Machine-learning estimates, not calculations

Within estimated r2SCAN+rVV10, A15 Cr₃Si(110) on orthorhombic KAs(001) (remark: this method failed a lab check: work of separation) is found to have a work per unit area to separate the interface into two free surfaces of 1.7 J/m^2. Fm-3m Pt(111) on Fm-3m PaN(111) was studied in estimated r2SCAN+rVV10, where its work per unit area to separate the interface into two free surfaces equals 6 J/m^2. Within estimated r2SCAN+rVV10, Pm-3m CoAl(111) on R3m Sb2TeSe2(0001) (remark: this method failed a lab check: work of separation) is found to have a work per unit area to separate the interface into two free surfaces of 2.1 J/m^2. Within estimated r2SCAN+rVV10, cubic HfRu(110) on tetragonal Cu₂HgGeS₄(001) (remark: this method failed a lab check: work of separation) is found to have a work per unit area to separate the interface into two free surfaces of 2.6 J/m^2. Within estimated r2SCAN+rVV10, tetragonal CoGa₃(001) on cubic TiPtGe(100) (remark: this method failed a lab check: work of separation) is found to have a work per unit area to separate the interface into two free surfaces of 3.1 J/m^2. Within estimated r2SCAN+rVV10, rosiaite-type PbSb₂O₆(112̄0) on hexagonal BaNiO₃(101̄0) is found to have a work per unit area to separate the interface into two free surfaces of 0.7 J/m^2. AgMg(110) on top of α-cristobalite-type SiO₂(101) was studied in estimated r2SCAN+rVV10 (remark: this method failed a lab check: a work of adhesion's change between two substrates), where its reversible work per unit area to separate the interface into two free surfaces equals 0.3 J/m^2. Cr(110) on top of B-terminated Mo₂B(001) was studied in estimated r2SCAN+rVV10 (remark: this method has passed no lab check, and failed one on pairs that react), where its reversible work per unit area to separate the interface into two free surfaces equals 4.9 J/m^2. Within estimated r2SCAN+rVV10, Cmcm Hf3AlN(021) on P6/mmm ThIr5(10-10) is found to have a work per unit area to separate the interface into two free surfaces of 5.6 J/m^2. Hf(0001) on top of RhSi(110) was studied in estimated r2SCAN+rVV10 (remark: this method has passed no lab check, and failed one on pairs that react), where its reversible work per unit area to separate the interface into two free surfaces equals 3.9 J/m^2. Within estimated r2SCAN+rVV10, fcc Au(111) on monoclinic TaAs₂(101̄) is found to have a work per unit area to separate the interface into two free surfaces of 1.4 J/m^2. P4/mmm MnPd(110) on Cmce Ga(001) was studied in estimated r2SCAN+rVV10, where its work per unit area to separate the interface into two free surfaces equals 2.6 J/m^2. Ru(0001) on B-ended AlB2(0001) (aluminium diboride structure) was studied in estimated r2SCAN+rVV10 (remark: this method has passed no lab check, and failed one on pairs that react), where its reversible work per unit area to separate the interface into two free surfaces equals 4.3 J/m^2. cubic SrZrO₃(110) on orthorhombic CaZrO₃(010) was studied in estimated r2SCAN+rVV10, where its work per unit area to separate the interface into two free surfaces equals 1.7 J/m^2. Within estimated r2SCAN+rVV10, triclinic Bi₄O₇(100) on trigonal Pr₂O₃(011̄1) is found to have a work per unit area to separate the interface into two free surfaces of 2.1 J/m^2. Pnma Ru2Si(010) on F-43m CdS(110) was studied in estimated r2SCAN+rVV10 (remark: this method failed a lab check: work of separation), where its work per unit area to separate the interface into two free surfaces equals 1.6 J/m^2. R-3c Ti2O3(01-12) on Pnma NdScO3(100) was studied in estimated r2SCAN+rVV10 (remark: this method failed a lab check: work of separation), where its work per unit area to separate the interface into two free surfaces equals 1.9 J/m^2. Within estimated r2SCAN+rVV10, P-3m1 Ge2Sb2Te5(0001) on R-3 BiI3(0001) is found to have a work per unit area to separate the interface into two free surfaces of 0.3 J/m^2. hexagonal Be(0001) on B2 PrMg(111) was studied in estimated r2SCAN+rVV10, where its work per unit area to separate the interface into two free surfaces equals 2.3 J/m^2. Within estimated r2SCAN+rVV10, Pt(001) on top of Sn-terminated Zr₂SnC(0001) (remark: this method has passed no lab check, and failed one on pairs that react) is found to have a reversible work per unit area to separate the interface into two free surfaces of 4.2 J/m^2. Within estimated r2SCAN+rVV10, hexagonal NbN(101̄1) on orthorhombic Ag₂SO₄(001) (remark: this method failed a lab check: work of separation) is found to have a work per unit area to separate the interface into two free surfaces of 2.5 J/m^2. Within estimated r2SCAN+rVV10, monoclinic Hf₂Te(100) on cubic Laves phase PrPt₂(100) is found to have a work per unit area to separate the interface into two free surfaces of 2.3 J/m^2. cubic ZrN(100) on tetragonal Ba₃SiO₅(001) was studied in estimated r2SCAN+rVV10 (remark: this method failed a lab check: work of separation), where its work per unit area to separate the interface into two free surfaces equals 1.1 J/m^2. Pm-3m Sr3SnO(100) on I-4 ZnGa2Te4(001) was studied in estimated r2SCAN+rVV10 (remark: this method failed a lab check: work of separation), where its work per unit area to separate the interface into two free surfaces equals 1.6 J/m^2.